Values estimated by a neural network:

- EuBiZn2Sb2O2 (No. 99): ML-DFT-r2SCAN largest spin magnetic moment in an atom-centered sphere 6.7 μ_B
- Mn3Ir (Cmmm): ML-DFT-r2SCAN largest spin magnetic moment in an atom-centered sphere 3.7 μ_B
- K3MoF7 (Cm): ML-r2SCAN+U largest spin magnetic moment in an atom-centered sphere 1.2 μ_B
- CrNi6Al5 (Cmmm): ML-DFT-r2SCAN largest spin magnetic moment in an atom-centered sphere 2.9 μ_B
- Y2V3Ir2O16 (No. 156): ML-DFT-r2SCAN largest spin magnetic moment in an atom-centered sphere 0.8 μ_B
- VGa3SnRuRh (No. 216): ML-DFT-r2SCAN largest spin magnetic moment in an atom-centered sphere 2.0 μ_B
- Ta3CoAu2C (No. 227): ML-DFT-r2SCAN largest spin magnetic moment in an atom-centered sphere 1.6 μ_B
- YIn4Fe2Mo (No. 123): ML-DFT-r2SCAN largest spin magnetic moment in an atom-centered sphere 2.8 μ_B